Predictions of a model fitted to DFT:

SnTe (space group Pnma), N on Te's site by ML-HSE (remark: further charges may be stable) → acceptor ionization energy (0/−) 0.00 eV
β-(Al₀.₇₅In₀.₂₅)₂O₃–β-(Al₀.₆₂₅Ga₀.₃₇₅)₂O₃ heterointerface, coherently strained to (010)-oriented β-Al₀.₅In₀.₂₅Ga₁.₂₅O₃ by an ML model of a dielectric-dependent hybrid+SOC (remark: this method failed a lab check) → hole barrier from β-Al₁.₅In₀.₅O₃ into β-Al₁.₂₅Ga₀.₇₅O₃ -0.18 eV